Surrogate-model predictions

Q: What does surrogate r2SCAN+rVV10 give for Pt(111) (Fm-3m)/ZnSe(111)B (F-43m) (remark: this method failed a lab check: work of separation)?
A: The work of separation W_sep is 1.44 J/m².

Q: What does surrogate r2SCAN+rVV10 give for Ca(110) (Fm-3m)/Co2B(110) (I4/mcm)?
A: The work of separation W_sep is 3.35 J/m².

Q: What does surrogate r2SCAN+rVV10 give for Fm-3m Co2FeAl(110) on I41md NbP(103)?
A: The work of separation W_sep is 3.37 J/m².

Q: What does surrogate r2SCAN+rVV10 give for K(110) on WC-ended W2C(110) (ζ-Fe2N structure) (remark: this method has passed no lab check, and failed one on pairs that react)?
A: The work of separation W_sep is 1.28 J/m².

Q: What does surrogate r2SCAN+rVV10 give for RuAl(110) on top of SiO2(111) (α-cristobalite structure) (remark: this method failed a lab check: a work of adhesion's change between two substrates)?
A: The work of separation W_sep is 0.98 J/m².

Task: estimate the surrogate r2SCAN+rVV10 result for Cr5B3(112) (I4/mcm)/Pd20Te7(01-12) (R-3).
Answer: work of separation W_sep 3.35 J/m²

Q: What does surrogate r2SCAN+rVV10 give for TaS3(10-2) (P21/m)/SnO2(110) (P42/mnm) (remark: this method failed a lab check: work of separation)?
A: The work of separation W_sep is 0.51 J/m².

Task: estimate the surrogate r2SCAN+rVV10 result for Im-3m W(110) on Pm-3m TbZn(110).
Answer: work of separation W_sep 3.64 J/m²

Task: estimate the surrogate r2SCAN+rVV10 result for MgSb2O6(001) (P42/mnm)/Na2PtO2(001) (Immm).
Answer: work of separation W_sep 1.57 J/m²

Q: What does surrogate r2SCAN+rVV10 give for Ta(110) (Im-3m)/Hf3Ge(100) (P42/n)?
A: The work of separation W_sep is 3.9 J/m².

Q: What does surrogate r2SCAN+rVV10 give for SrCN2(01-12) (R-3m)/RbLuS2(0001) (R-3m)?
A: The work of separation W_sep is 0.23 J/m².

Task: estimate the surrogate r2SCAN+rVV10 result for AlGaN2(010) (Pmc21) [wurtzite (10-10)]/BaCu4S3(010) (Cmcm).
Answer: work of separation W_sep 0.6 J/m²

Task: estimate the surrogate r2SCAN+rVV10 result for Tl(10-10) (P63/mmc)/Ni3S2(10-11) (R32).
Answer: work of separation W_sep 1.04 J/m²

Q: What does surrogate r2SCAN+rVV10 give for PmPo(100) (Fm-3m)/Mo(110) (Im-3m)?
A: The work of separation W_sep is 2.27 J/m².

Q: What does surrogate r2SCAN+rVV10 give for Li(100) (Im-3m)/LaZn(110) (Pm-3m)?
A: The work of separation W_sep is 1.15 J/m².

Q: What does surrogate r2SCAN+rVV10 give for Fd-3m ZnGa2O4(100) on I-42d AgGaS2(101)?
A: The work of separation W_sep is 1.66 J/m².